Estimated by a model fitted to DFT

crystal & symmetry & system & theory & result \\
\hline
wurtzite GaN & P63mc & O on N's site next to interstitial Ga & ML-estimated HSE06 & E$_{bind}$ (positive means attraction) for $\mathrm{O_{N}}^{+1}$ + $\mathrm{Ga_{i}}^{+1}$ + 2 e⁻ -> ($\mathrm{O_{N}}$-$\mathrm{Ga_{i}}$)$^{0}$ 0.82 eV \\
ZrO$_2$ (zirconia) & P2$_1$/c & Al hopping between interstitial positions, monoclinic, q = -1 & surrogate HSE06 & migration barrier 2.07 eV \\